Machine-learning estimates, not calculations

film of hexagonal SrAgP(10-10) on orthorhombic Ca2Si(001) by estimated r²SCAN+rVV10 → work of separation 1.04 J/m²
film of cubic Rh2P(100) on orthorhombic AlInN2(110) [wurtzite (10-10)] by estimated r²SCAN+rVV10 (remark: this method failed a lab check: work of separation) → work of separation 2.97 J/m²
film of cubic LaMg(100) on tetragonal OsAl2(101) by estimated r²SCAN+rVV10 (remark: this method failed a lab check: work of separation) → work of separation 2.93 J/m²
film of rhombohedral NiS(11-20) on orthorhombic BaTiO3(100) by estimated r²SCAN+rVV10 (remark: this method failed a lab check: work of separation) → work of separation 0.8 J/m²
film of hexagonal K3Bi(10-10) on hexagonal GaN(10-10) by estimated r²SCAN+rVV10 → work of separation 1.02 J/m²
Cmcm FeAl6(100) on Fm-3m Ir(110) by estimated r²SCAN+rVV10 → work of separation 5.45 J/m²
film of hexagonal MnAs(10-10) on tetragonal Ta2Se(001) by estimated r²SCAN+rVV10 → work of separation 0.38 J/m²
Tl(0001) on a Ti-ended 211 MAX-structured Ti2GaC(0001) substrate by estimated r²SCAN+rVV10 (remark: this method has passed no lab check, and failed one on pairs that react) → work of separation 2.4 J/m²
film of trigonal Ta2N(11-2-1) on orthorhombic BaSiO3(001) by estimated r²SCAN+rVV10 (remark: this method failed a lab check: work of separation) → work of separation 1.41 J/m²
film of tetragonal Zr2Si(001) on monoclinic Ta2Se3(10-1) by estimated r²SCAN+rVV10 → work of separation 2.13 J/m²
P-31c Ti3O(0001) on Fm-3m TiN(100) by estimated r²SCAN+rVV10 → work of separation 3.16 J/m²
P63/mmc Ru(10-10) on R-3m NaYS2(10-14) by estimated r²SCAN+rVV10 (remark: this method failed a lab check: work of separation) → work of separation 1.65 J/m²
film of cubic ScPt3(110) on orthorhombic SrSnO3(001) by estimated r²SCAN+rVV10 (remark: this method failed a lab check: work of separation) → work of separation 2.31 J/m²
Ir(001) on a pseudobrookite-structured Ta3N5(110) substrate by estimated r²SCAN+rVV10 (remark: this method failed its lab check) → work of separation 2.49 J/m²
film of orthorhombic CaAg(010) on cubic LiF(100) by estimated r²SCAN+rVV10 (remark: this method failed a lab check: work of separation) → work of separation 0.47 J/m²
film of orthorhombic NiB(010) on orthorhombic ZrGe(010) by estimated r²SCAN+rVV10 → work of separation 2.77 J/m²
film of hexagonal NbB2(0001) on tetragonal TiSb2(101) by estimated r²SCAN+rVV10 → work of separation 3.64 J/m²
film of cubic ThRh3(100) on cubic Ag(100) by estimated r²SCAN+rVV10 → work of separation 3.6 J/m²
Be(0001) on a MnP-structured NiGe(111) substrate by estimated r²SCAN+rVV10 (remark: this method has passed no lab check, and failed one on pairs that react) → work of separation 2.3 J/m²
film of orthorhombic Fe3Al2Si4(001) on orthorhombic Cu2MgSiS4(010) by estimated r²SCAN+rVV10 (remark: this method failed a lab check: work of separation) → work of separation 1.62 J/m²
film of cubic YZn(111) on hexagonal SrCuAs(0001) by estimated r²SCAN+rVV10 (remark: this method failed a lab check: work of separation) → work of separation 1.76 J/m²
film of tetragonal BaWO4(001) on rhombohedral NaHoS2(10-14) by estimated r²SCAN+rVV10 → work of separation 0.77 J/m²
film of tetragonal TiAl3(001) on orthorhombic NiSi(111) by estimated r²SCAN+rVV10 → work of separation 3.67 J/m²
film of rhombohedral Sr3V2O8(0001) on orthorhombic Zn2PN3(100) by estimated r²SCAN+rVV10 → work of separation 1.01 J/m²